Estimates, from a fitted model

Columns: ML-estimated Young's modulus [GPa]; ML-estimated mean atomic volume [Å³/atom]; ML-estimated formation enthalpy [eV atom⁻¹]; ML-estimated thermal conductivity [W/m·K]
MgY2C2 | 140 17.27 -0.46 14.2
RhPt3 [Fm-3m, cubic] | 214 14.68 0.01 62
Mg0.61Al0.39B2 [P6/mmm, hexagonal] | 295 9.10 -0.23 113
Nb0.081Ti0.459V0.24Ta0.22C [Fm-3m, cubic] | 490 10.33 -0.8 19.6
Hg2Cu3Zn3Ca2O10 | 88 12.97 -1.5 2.17
Bi2DyRbSe5 | 47.9 29.8 -1.0 0.54
Hf0.23Nb0.77B2 [P6/mmm] | 542 9.09 -0.8 78
ZnCoNi | 167 11.84 -0.15 42.5
CrO0.0485N0.9215 [Fm-3m] | 415 8.67 -0.75 16.3
Nb2.9Ni0.1Ge | 235 17.04 -0.32 11.4
TaNaTe6N6O6 | 36.8 19.53 -0.54 1.53
Sb7SnO4F11 | 36.8 17.38 -2.0 0.93
Ge2Mn | 151 15.04 -0.07 10.6
LiHoSi | 122 19.57 -0.65 2.99
CoGd | 80 20.1 -0.17 12.8
Ge6PtRh [Im-3, cubic] | 122 17.52 -0.28 7.8